Approximate values from a learned model for real and hypothetical materials (not calculations)

ML-r2SCAN+rVV10 predicts that Na2NpPu2Se6 [#12] has an electron band mass of 9.7 m_0. ML-r2SCAN gives Sr4Ca3H15Rh [#111] an electron band mass of 1.08 m_0. ML-r2SCAN predicts that Al6InAg7Ge3S20 [#19] has an electron band mass of 0.33 m_0. ML-r2SCAN gives Ba2CaPoO6 [#225] an electron band mass of 0.52 m_0.